Ca1 Te1 in Fm-3m by ML-r²SCAN, quasi-harmonic to first order => average linear CTE at 300 K (r2SCAN) 14 10⁻⁶/K
non-crystalline Al0.55Si0.36Y0.09O0.985N0.463 by ML-r²SCAN+rVV10 (remark: a learned potential made the glass) => elastic modulus 155 GPa
O6 Pt1 V2 in P4_2/mnm by ML-r2SCAN meta-GGA (remark: without LO-TO splitting) => ω_max(Γ) 771 cm^-1
Ba3 O14 Se3 Si1 in P-1 by ML-r2SCAN meta-GGA => effective hole mass 11 m₀
Pa-3 PtAs2 (110)/P2_1/m V2O5 (001) by ML-r²SCAN+rVV10 (remark: this method failed a lab check) => work of interfacial separation 0.7 J m-2
In10 Ni1 S10 in Pbam by ML-r2SCAN meta-GGA => optical dielectric constant calculated with r2SCAN 10
non-crystalline Ge16Si19As13Te44Se8 by an ML model of a learned potential => density (d) 4.5 g/cm3
non-crystalline (Al2O3)0.342(SrO)0.376(SiO2)0.282 by an ML model of a learned potential => density (d) 3.2 g/cm3
YGa3(BO3)4 in Cc, Y on B's site by ML-r²SCAN with HSE06 band edges (remark: further charges may be stable) => trap level E_t − E_v (+/0) 1.2 eV
FeMn3 in P63/mmc, Mn and Fe on each other's sites, charge: 0 by ML-r2SCAN meta-GGA => energy cost of swapping two nearby atoms 0.1 eV
Be4 Pt8 Zr1 in I4/mmm, (213) surface by ML-r2SCAN meta-GGA => specific surface energy 1.9 J m-2
Sc3TaN4 in Cmmm, (110) surface by ML-r²SCAN+rVV10 => work function φ 3.4 eV